Surrogate-model predictions

At the ML-predicted HSE level, Mo on Hf's site next to W on Hf's site in HfO2 (Pca21) (remark: shallow levels aren't counted) shows an E(+1/0) - E_VBM of 3.52 eV.
According to ML-HSE, Ga at the Si position next to Nb at the Si position in quartz (SiO2) (P3_221) has a pairing energy (isolated defects minus complex) for Ga_Si^{0} + Nb_Si^{+1} -> (Ga_Si–Nb_Si)^{+1} of 0.4 eV.
According to ML-HSE, substitutional Cl next to an interstitial F atom in diamond cubic Si (Fd-3m) has a pairing energy (isolated defects minus complex) for Cl_Si^{+1} + F_i^{-1} -> (Cl_Si–F_i)^{0} of 1.98 eV.
According to surrogate HSE, Cl on As's site next to a vacancy of Ga in zinc-blende GaAs (F-43m) (remark: shallow levels aren't counted) has an E(+1/0) - E_VBM of 0.1 eV.
At the ML-estimated HSE level, N at the Se position next to Sr at the W position in 2H-WSe2 (P6_3/mmc) shows a pairing energy (isolated defects minus complex) for N_Se^{-1} + Sr_W^{0} -> (N_Se–Sr_W)^{-1} of 0.84 eV.
At the estimated HSE level, As at the S position next to P at the Zn position in zinc blende ZnS (F-43m) (remark: shallow levels aren't counted) shows an E(+2/+1) - E_VBM of 0.12 eV.
According to ML-HSE, Se at the O position next to an interstitial Li atom in α-quartz GeO2 (P3_121) (remark: shallow levels aren't counted) has an E(+2/+1) - E_VBM of 0.92 eV.
According to ML-predicted HSE, W at the In position next to Y at the In position in monoclinic Ga1 In1 O4 Zn1 (P2/m) (ordered alloy) has a pairing energy (isolated defects minus complex) for W_In^{+1} + Y_In^{0} -> (W_In–Y_In)^{+1} of 0.11 eV.
According to estimated HSE, Hf on Zr's site next to O on Zr's site in monoclinic ZrO2 (P21/c) has a pairing energy (isolated defects minus complex) for Fermi energy at mid-gap of 0.09 eV.
At the estimated HSE level, Ta at the B position next to the B vacancy in cubic B1 N1 (F-43m) shows a pairing energy (isolated defects minus complex) for Ta_B^{+1} + V_B^{-3} -> (Ta_B–V_B)^{-2} of 3.67 eV.
At the ML-predicted r²SCAN level, vanadium migration by the interstitial mechanism in YOF (R-3m) (rhombohedral, charge +2) shows a migration barrier of 1.58 eV.
At the surrogate HSE level, Ga at the Ca position next to N at the F position in fluorite CaF2 shows a pairing energy (isolated defects minus complex) for Ga_Ca^{+1} + N_F^{+2} -> (Ga_Ca–N_F)^{+3} of 0.33 eV.
At the estimated HSE level, Be at the Al position next to Y at the Al position in corundum (Al2O3) shows a pairing energy (isolated defects minus complex) for Be_Al^{-1} + Y_Al^{0} -> (Be_Al–Y_Al)^{-1} of 0.27 eV.
At the ML-HSE level, Si on Zn's site next to interstitial F in wurtzite ZnO (P63mc) shows a pairing energy (isolated defects minus complex) for Si_Zn^{+2} + F_i^{-1} -> (Si_Zn–F_i)^{+1} of 1.07 eV.
At the ML-HSE level, Ba at the In position next to the P vacancy in cubic InP (F-43m) (remark: shallow levels aren't counted) shows an E(+2/0) - E_VBM of 0.54 eV.
At the ML-estimated HSE level, P at the Al position next to Ta at the Al position in rhombohedral LaAlO3 (R-3c) (remark: shallow levels aren't counted) shows an E(0/−1) - E_VBM of 5.22 eV.